Estimated by a model fitted to DFT

1. MoS2 (space group P63/mmc), Ni migration by the interstitial mechanism, bulk 2H, charge +2: ML-estimated r2SCAN meta-GGA migration barrier 1.11 eV
2. InP (space group F-43m), Al migration by the interstitial mechanism, zinc-blende, charge +1: ML-r2SCAN meta-GGA migration barrier 1.2 eV
3. ZrO2 (space group P21/c), interstitial ruthenium diffusion, monoclinic, charge state +2: ML-r2SCAN meta-GGA migration barrier 3.4 eV
4. SnO (space group P4/nmm), interstitial molybdenum diffusion, tetragonal, charge state +3: ML-HSE06 hybrid DFT migration barrier 1.34 eV